ML estimates for real and hypothetical materials.

amorphous Hf0.57La0.43O1.148N0.425 | ML-r2SCAN (remark: a learned potential made the glass) | static dielectric constant ε_0 23.8
CuAu (101) bonded to Zr-terminated SrZrO3 (101) (orthorhombic perovskite type) | ML-r2SCAN+rVV10 with HSE06 band edges | Schottky barrier Φ_n 2.29 eV
hexagonal GaS (gallium(II) sulfide) in P6_3/mmc, #194, N substituting for S | ML-r2SCAN+rVV10 with HSE06 band edges (remark: further charges may be stable) | ε(0/1-) − E_v 0.58 eV
rhombohedral Sb2Te2S in R-3m, #166, (11-20) face, from the bulk band edges | ML-r2SCAN+rVV10 | E_vac − E_VBM 4.66 eV
orthorhombic Mg2Ir2Ge in Immm, #71 | ML-PBEsol | bulk modulus B 133 GPa
monoclinic Be3Ga4Ge3B2N12 in Pc, #7 | an ML model of a calculation of effective masses (r2SCAN on HSE06's structure, without spin-orbit coupling) | direction-averaged hole mass 1.39 mₑ
tetragonal CoSnON in P4/mmm, #123 | ML-HSE06 | predicted VBM–CBM gap 0.00 eV
amorphous Si0.91B0.09O0.206N1.166 | ML-r2SCAN+rVV10 (remark: a learned potential made the glass) | volumetric mass density 2.93 g cm⁻³
orthorhombic LiBaSb in Pnma, #62, (201) face, from the bulk band edges | ML-r2SCAN | E_vac − E_VBM 3.19 eV
TaBeB in P-6m2, (10-11) surface | an ML model of the study of adsorption in HSE06 (starting from r2SCAN+rVV10's structures) | O adsorption energy (HSE06) -2.36 eV
PbHf0.75Ti0.25O3/LaSc0.75Y0.25O3 on KTaO3(001) | an ML model of a dielectric-dependent hybrid + spin-orbit coupling (remark: this method failed a lab check) | ΔE_v (first layer relative to the second layer) 0.86 eV
CaHf7PbO21 in P2/m | ML-r2SCAN | formation energy -2.95 eV/atom